# Predictions of a model fitted to DFT for real and hypothetical materials (not calculations)

With ML-HSE, we obtain for Ba(BF4)2 (space group P63, no. 173) a high-frequency dielectric constant of 1.90.